Estimates from a network trained on simulations for known or invented materials

1. a-TeTiLaO$_x$ (Te:Ti:La = 55:34:11): ML-HSE06 hybrid DFT (remark: a learned potential made the glass) estimated bandgap energy with band tails included 3.60 eV
2. V$_4$Pd$_5$ intermetallic [I4/m, #87], (001) face: ML-RPBE DFT-RPBE adsorption energy E$_{ads}$ of H -0.20 eV
3. amorphous Pt63As37 oxide: ML-r2SCAN meta-GGA (remark: a learned potential made the glass) formation energy E$_f$ -1.68 eV per atom
4. Hf3O2 [R-3m], (10-14) surface: ML-RPBE DFT-RPBE adsorption energy E$_{ads}$ of H -0.92 eV
5. GeSi$_2$O$_6$ [C2/c, #15], Cl substitutional on O: ML-HSE06 hybrid DFT (remark: further charges may be stable) acceptor ionization energy (0/-) 4.55 eV
6. ordered Rb$_{1.5}$Li$_{0.5}$NpSe$_3$ [C2/m, #12]: ML-HSE06 hybrid DFT estimated E$_g$ 2.21 eV
7. C$_{12}$H$_{24}$Cl$_2$CuN$_4$O$_{18}$Zn$_2$ [P-1, #2]: ML-HSE06 hybrid DFT estimated E$_g$ 4.00 eV
8. La$_2$C$_2$O$_7$ [P-1, #2]: ML-r2SCAN meta-GGA orientation-averaged linear expansion coefficient α(300 K) 11.3 ppm/°C
9. strontium phosphide (SrP$_2$) [P2$_1$/c, #14], S substitutional on P, growth conditions most conducive to defect formation: ML-r2SCAN with HSE06 band edges (remark: further charges may be stable) energy of defect formation with the Fermi level at the gap centre 1.96 eV
10. yttrium scandium antimonide (YSc$_2$Sb$_3$) [P-3m1, #164]: ML-r2SCAN+rVV10 (remark: without LO-TO splitting) maximum zone-center phonon frequency (no LO-TO splitting) 247 cm⁻¹
11. SnNi$_2$In intermetallic [Fm-3m, #225]: ML-r2SCAN meta-GGA (remark: without LO-TO splitting) maximum zone-center phonon frequency (no LO-TO splitting) 189 cm⁻¹
12. copper zirconium tantalum sulfide (CuZrTaS$_5$) [Cmc2$_1$, #36]: ML-r2SCAN meta-GGA ε$_∞$ (r2SCAN) 9.8
13. In$_{0.4375}$Ga$_{0.5625}$As/In$_{0.5625}$Al$_{0.25}$Ga$_{0.1875}$As heterojunction, strained to GaAs (001): ML-HSE06+SOC (remark: this method failed a lab check) valence band discontinuity ΔE$_v$ (positive if higher in In$_{0.4375}$Ga$_{0.5625}$As) 0.11 eV
14. CaAl$_4$O$_7$ (110) deposited on LiC (011): ML-r2SCAN+rVV10 with HSE06 band edges valence band discontinuity ΔE$_v$ (positive if higher in CaAl$_4$O$_7$) -0.33 eV
15. Ti$_4$Nb$_4$Pt intermetallic [Fmmm, #69], neutral Pt vacancy, Pt-rich growth conditions: ML-r2SCAN meta-GGA formation energy E$_f$ 4.26 eV
16. ScH$_2$/AlGaN$_2$ (10-10) interface: ML-r2SCAN meta-GGA γ$_{int}$ 0.20 J m⁻²